Approximate values: calculated results with some random noise added.

Approximate r2SCAN lowest energy found relative to the nearest pair (charge -2, 3.23 Å apart) for the complex formed by a substitutional arsenic impurity at the nitrogen site and a substitutional lithium impurity at the gallium site in wurtzite gallium(III) nitride (remark: As_N–Li_Ga can rearrange into a lower defect): about 0.42 eV.
In this work, the lowest energy found relative to the nearest pair (charge 0, 4.16 Å apart) for the complex formed by a substitutional fluorine impurity at the oxygen site and a substitutional zinc impurity at the aluminum site in sapphire (aluminium oxide) at the approximate r2SCAN level is about 0.19 eV.
Question: For the complex formed by a substitutional fluorine impurity at the oxygen site and a substitutional gallium impurity at the indium site in cubic indium sesquioxide, what is the lowest energy found relative to the nearest pair (charge +1, 4.78 Å apart) in approximate r2SCAN? Answer: about 0.26 eV.
At the approximate r2SCAN level, the lowest energy found relative to the nearest pair (charge +3, 3.35 Å apart) for the complex formed by a substitutional arsenic impurity at the germanium site and a vacancy on the oxygen sublattice in tetragonal germanium oxide is -0.26 eV.
The approximate r2SCAN data give the lowest energy found relative to the nearest pair (charge -2, 4.7 Å apart) for S on As's site next to a vacancy of Ga in zinc-blende GaAs (F-43m) as about 0.48 eV.
Based on approximate r2SCAN, the lowest energy found relative to the nearest pair (charge +1, 4.55 Å apart) for the complex formed by a substitutional nitrogen impurity at the oxygen site and a vacancy on the oxygen sublattice in cubic yttrium(III) oxide (Ia$\bar{3}$) is estimated at 0.4 eV.
In this work, the lowest energy found relative to the nearest pair (charge -2, 4.51 Å apart) for Na on Ca's site next to O on F's site in CaF2 (Fm-3m) at the approximate r2SCAN level is -0.68 eV.
Next is the complex formed by a substitutional magnesium impurity at the aluminum site and a vacancy on the oxygen sublattice in rhombohedral perovskite lanthanum aluminum oxide, where approximate r2SCAN puts the lowest energy found relative to the nearest pair (charge +1, 4.14 Å apart) at 0.46 eV.
The table lists the approximate r2SCAN lowest energy found relative to the nearest pair (charge -4, 4.6 Å apart) for C on O's site next to Sr on Hf's site in monoclinic HfO2 (P21/c) as about -0.8 eV.
Within the approximate r2SCAN approximation, the lowest energy found relative to the nearest pair (charge -3, 4.63 Å apart) for the complex formed by a substitutional carbon impurity at the oxygen site and a substitutional yttrium impurity at the zirconium site in baddeleyite (zirconium oxide) takes the value -0.38 eV.
